Estimates for ideal, clean interfaces

Within ML-r²SCAN+rVV10, Hf(0001) on Sr-ended SrVO3(001) (cubic perovskite structure) (remark: this method has passed no lab check, and failed one on pairs that react) is found to have a work of separation of 1.83 J/m².
Within ML-r²SCAN+rVV10, a film of pyrochlore Lu2Sn2O7(110) on pyrochlore Gd2Sn2O7(110) is found to have a work of separation of 2.99 J/m².
Pm-3m LuMg(110) on Fm-3m MgO(100) was studied in ML-r²SCAN+rVV10 (remark: this method failed a lab check: work of separation), where its work of separation equals 0.97 J/m².
Im-3m Fe(100) on P63/m Si3N4(10-10) was studied in ML-r²SCAN+rVV10 (remark: this method failed a lab check: work of separation), where its work of separation equals 2.92 J/m².
Within ML-r²SCAN+rVV10, a film of orthorhombic RuSb2(010) on orthorhombic BaZnOS(010) is found to have a work of separation of 0.38 J/m².
a film of hexagonal Sm(0001) on monoclinic CuAl(10-1) was studied in ML-r²SCAN+rVV10, where its work of separation equals 2.79 J/m².
a film of cubic YB6(111) on CaFe2O4-type SrIn2O4(100) was studied in ML-r²SCAN+rVV10 (remark: this method failed a lab check: work of separation), where its work of separation equals 1.97 J/m².
Within ML-r²SCAN+rVV10, Sr(111) on top of YAlO3(001) (orthorhombic perovskite structure) (remark: this method failed a lab check: a work of adhesion's change between two substrates) is found to have a work of separation of 0.99 J/m².
Within ML-r²SCAN+rVV10, a film of Chevrel-phase Mo3Te4(10-11) on α-MoB(001) is found to have a work of separation of 1.36 J/m².
Within ML-r²SCAN+rVV10, a film of α-Pt2Si(112) on orthorhombic Cu3Ge(100) is found to have a work of separation of 2.57 J/m².
a film of fcc Rh(100) on cubic BaSnO3(100) was studied in ML-r²SCAN+rVV10 (remark: this method failed a lab check: work of separation), where its work of separation equals 2.34 J/m².
Within ML-r²SCAN+rVV10, Fm-3m Ac(100) on Cmmm Nb5B6(010) is found to have a work of separation of 2.43 J/m².
a film of rhombohedral Ni3S2(21-31) on orthorhombic AlGaN2(100) [wurtzite (11-20)] was studied in ML-r²SCAN+rVV10 (remark: this method failed a lab check: work of separation), where its work of separation equals 0.83 J/m².
C2 Ni5Ge3(110) on P63/mmc Lu(10-11) was studied in ML-r²SCAN+rVV10, where its work of separation equals 3.73 J/m².
a film of hexagonal Sc5Ge3(0001) on rhombohedral Ti5Al2C3(0001) was studied in ML-r²SCAN+rVV10, where its work of separation equals 3.36 J/m².
a film of cubic KMgF3(100) on wurtz-stannite Cu2MgSiS4(010) was studied in ML-r²SCAN+rVV10, where its work of separation equals 0.31 J/m².
a film of hexagonal YGa2(10-11) on hexagonal SrP(10-10) was studied in ML-r²SCAN+rVV10 (remark: this method failed a lab check: work of separation), where its work of separation equals 1.52 J/m².
a film of spinel MgSc2S4(100) on cubic Rb2O(100) was studied in ML-r²SCAN+rVV10, where its work of separation equals 0.78 J/m².
Within ML-r²SCAN+rVV10, a film of tetragonal Mo3B2(110) on tetragonal SrNb4O6(001) is found to have a work of separation of 1.96 J/m².
Within ML-r²SCAN+rVV10, a film of bcc Cs(100) on tetragonal MnPd(001) is found to have a work of separation of 1.14 J/m².
Within ML-r²SCAN+rVV10, Li(110) on top of N-terminated Ti3AlN(111) (antiperovskite structure) (remark: this method has passed no lab check, and failed one on pairs that react) is found to have a work of separation of 2.08 J/m².
P63/mmc Mg(0001) on Im-3m Nb(100) was studied in ML-r²SCAN+rVV10, where its work of separation equals 2.26 J/m².
Within ML-r²SCAN+rVV10, a film of cubic ScPtSb(100) on zinc-blende ZnTe(110) is found to have a work of separation of 0.79 J/m².
Pna21 BeSiN2(100) on P4/mbm RbAlF4(111) was studied in ML-r²SCAN+rVV10, where its work of separation equals 1.1 J/m².
Within ML-r²SCAN+rVV10, a film of TaN(10-10) (P-62m) on hexagonal Co(10-11) is found to have a work of separation of 3.79 J/m².
a film of tetragonal Hf3Ge2(111) on hexagonal Cd(0001) was studied in ML-r²SCAN+rVV10, where its work of separation equals 2.08 J/m².
a film of cubic ZrMo2(100) on cubic LaPt2(110) was studied in ML-r²SCAN+rVV10, where its work of separation equals 3.74 J/m².
a film of orthorhombic PdGe(111) on CrB-type TaB(010) was studied in ML-r²SCAN+rVV10, where its work of separation equals 3.84 J/m².
Within ML-r²SCAN+rVV10, a film of orthorhombic ScSi(010) on ε-GaSe(0001) (remark: this method failed a lab check: work of separation) is found to have a work of separation of 0.72 J/m².
Within ML-r²SCAN+rVV10, a film of cubic Cu3Au(111) on perovskite GdGaO3(110) (remark: this method failed a lab check: work of separation) is found to have a work of separation of 1.28 J/m².
a film of antiperovskite Ti3InN(100) on tetragonal Ta2B(001) was studied in ML-r²SCAN+rVV10, where its work of separation equals 4.83 J/m².
a film of trigonal PtSe2(0001) on rhombohedral RbLuO2(10-14) was studied in ML-r²SCAN+rVV10 (remark: this method failed a lab check: work of separation), where its work of separation equals 0.48 J/m².